Learned estimates of DFT results for possibly hypothetical materials (not calculations).

| compound | symmetry | functional | result |
|---|---|---|---|
| In4B6O15 | R3 | ML-r2SCAN meta-GGA | universal anisotropy index 1.31 |
| Sn2Ga7ZnMg | P4/mmm, no. 123 | ML-r2SCAN meta-GGA | interband ε2 (1.25 eV) 63 |